Q: What does ML-DFT (r2SCAN) give for the (310) surface of La2Mn2O3Te2 (I4/mmm)?
A: The surface energy is 0.64 J/m2.